formula, space group, theory, remark, ω_max(Γ) [cm-1]
Sc₆Al₆PtO₂₁, "P1̄, #2", ML-DFT-r2SCAN, without LO-TO splitting, 783
SbTe₂, "P4/nmm, #129", ML-r²SCAN+rVV10, without LO-TO splitting, 161
KSrScSi₂O₇, "P2₁/c, #14", ML-DFT-r2SCAN, without LO-TO splitting, 1063
Mn₃Al₅Zn₉Fe₂, "Pnma, #62", ML-DFT-r2SCAN, without LO-TO splitting, 351
Li3CaReN3, R-3, ML-DFT-r2SCAN, without LO-TO splitting, 898
Ge₂Sb₂S₇, "Fdd2, #43", ML-DFT-r2SCAN, without LO-TO splitting, 421
Bi2TeS2, R-3m, ML-r²SCAN+rVV10, without LO-TO splitting, 240
Lu₂TiO₅, "Pnma, #62", ML-r²SCANh, without LO-TO splitting, 859
LaIrSi, "I4₁md, #109", ML-DFT-r2SCAN, without LO-TO splitting, 364
YAu, "Cmcm, #63", ML-DFT-r2SCAN, without LO-TO splitting, 152
InTi₃N₅, "Imm2, #44", ML-DFT-r2SCAN, without LO-TO splitting, 766
NaSbTeSe, "R3m, #160", ML-r²SCAN+rVV10, without LO-TO splitting, 186
InGeSbSe, P3m1, ML-r²SCAN+rVV10, without LO-TO splitting, 238
BaAl₄In₂Sn₂O₁₂, "P3̄c1, #165", ML-DFT-r2SCAN, without LO-TO splitting, 948
RaBi₃O₉, "P2₁/m, #11", ML-DFT-r2SCAN, without LO-TO splitting, 669
EuNi₂Bi₂, "P3̄m1, #164", ML-r²SCAN+rVV10, without LO-TO splitting, 178